Output of a DFT surrogate for known or invented materials:

crystal, method, remark, Schottky barrier Φn [eV]
P6/mmm BaAg5(10-10) contact on P4/nmm NdOCl(001), ML-r2SCAN+rVV10 with HSE06 band edges, this method failed a lab check; 4f levels left out, 1.28
I4/mmm MoSi2(110) contact on Pnma BaCu2S2(101), ML-r2SCAN+rVV10 with HSE06 band edges, this method failed a lab check, 1.14
Pm-3m SrMg(110) on Fm-3m MnS(100), ML-r2SCAN+rVV10 with HSE06 band edges, this method failed a lab check, 0.98
I4/mmm In(101) contact on Pnma SrCO3(100), ML-r2SCAN+rVV10 with HSE06 band edges, this method failed a lab check, 2.56
R-3m LiPb(11-20) on Fdd2 Au2O3(010), ML-r2SCAN+rVV10 with HSE06 band edges, this method failed a lab check, 1.07
P4/mmm MnAl(101) contact on F-43m SiGe(110), ML-r2SCAN+rVV10 with HSE06 band edges, this method failed a lab check, 0.60
P-3m1 HfTe2(0001) on P-4m2 Si3Ge(110) [diamond structure (100)], ML-r2SCAN+rVV10 with HSE06 band edges, this method failed a lab check, 0.55
I4_1md TaAs(001) contact on Cc Cu2GeSe3(010), ML-r2SCAN+rVV10 with HSE06 band edges, this method failed a lab check, -0.04
C2/m Ni3Sn4(100) contact on P4_2/mnm MgSb2O6(001), ML-r2SCAN+rVV10 with HSE06 band edges, this method failed a lab check, 0.65
P6_3/mmc Hf2S(0001) contact on P2_1/c Sr2B2O5(100), ML-r2SCAN+rVV10 with HSE06 band edges, this method failed a lab check, 1.09
P-3m1 HfTe2(0001) contact on Fm-3m NaCl(110), ML-r2SCAN+rVV10 with HSE06 band edges, this method failed a lab check, 3.93
Cmcm NiB(110) on P21/m HfS3(001), ML-r2SCAN+rVV10 with HSE06 band edges, this method failed a lab check, 0.27
Fm-3m NbC(100) contact on Pm-3m SrTiO3(100), ML-r2SCAN+rVV10 with HSE06 band edges, this method failed a lab check, 0.26
Fm-3m YH2(110) contact on Pbca ZnSb(100), ML-r2SCAN+rVV10 with HSE06 band edges, this method failed a lab check, 0.27
"Fm-3m CoSi2(111) contact on Pm-3m BaSnO3(100), fit 2", ML-r2SCAN+rVV10 with HSE06 band edges, this method failed a lab check, -0.47
Fm-3m HoTe(100) contact on Fm-3m HfO2(111), ML-r2SCAN+rVV10 with HSE06 band edges, this method failed a lab check; 4f levels left out, 0.55